Surrogate-model predictions

[estimated r2SCAN+rVV10] cubic V3Sb(100)/cubic LaH2(111): W_sep = 2.01 J/m^2
[estimated r2SCAN+rVV10] palmierite-type Sr3V2O8(01-12)/palmierite-type Ba3P2O8(01-15): W_sep = 0.92 J/m^2
[estimated r2SCAN+rVV10] TiSi2(010) (Cmcm)/monoclinic TaSe3(10-2): W_sep = 1.85 J/m^2
[estimated r2SCAN+rVV10] orthorhombic GeSe(001)/trigonal CaMg2As2(0001): W_sep = 0.4 J/m^2
[estimated r2SCAN+rVV10] rhombohedral KBrO3(11-20)/tetragonal Cu2HgGeS4(110): W_sep = 0.54 J/m^2
[estimated r2SCAN+rVV10] Pnma Ru2Si(100) on Cmcm NiB(111): W_sep = 4.29 J/m^2
[estimated r2SCAN+rVV10] tetragonal TaTe4(110)/hexagonal Re(0001): W_sep = 1.74 J/m^2
[estimated r2SCAN+rVV10] MoSi2-type TaNi2(110)/hexagonal Co(0001): W_sep = 4.58 J/m^2